Estimated by a model fitted to DFT

Formula, Theory, Remark, W_sep [J/m2]
PbS (100) [Fm-3m] with a SrSn (111) [Cmcm] overlayer, surrogate r²SCAN+rVV10, this method failed a lab check: work of separation, 0.8
MoS2 (0001) [P6_3/mmc] with a CaS (100) [Fm-3m] overlayer, surrogate r²SCAN+rVV10, -, 0.3
Si2N2O (100) [Cmc2_1] with a MoSe2 (0001) [P6_3/mmc] overlayer, surrogate r²SCAN+rVV10, -, 0.4
I-42d CuGaTe2(110) on I-42d CuInSe2(110), surrogate r²SCAN+rVV10, -, 1
AuZn (111) [Pm-3m] with a Ti2AlC (0001) [P6_3/mmc] overlayer, surrogate r²SCAN+rVV10, -, 3.6
ZnTe (111)B [F-43m] with a SrSn (010) [Cmcm] overlayer, surrogate r²SCAN+rVV10, this method failed a lab check: work of separation, 0.9
Fm-3m RbBr(110) on Fddd RuAl2(111), surrogate r²SCAN+rVV10, -, 0.4
Ga4GeO8 (20-1) [C2/m] with a MoSe2 (0001) [P6_3/mmc] overlayer, surrogate r²SCAN+rVV10, -, 0.3
Ti5Te4 (110) [I4/m] with a HfSi2 (010) [Cmcm] overlayer, surrogate r²SCAN+rVV10, -, 1.8
Ta-terminated Ta2N (0001) covered by AgMg (110), surrogate r²SCAN+rVV10, "this method has passed no lab check, and failed one on pairs that react", 3.1
C2/m TiO(201) on Pm-3m BaSnO3(110), surrogate r²SCAN+rVV10, this method failed a lab check: work of separation, 3.3
YbSi2 (11-21) [P6/mmm] with a MoGe2 (001) [Pnma] overlayer, surrogate r²SCAN+rVV10, -, 2.9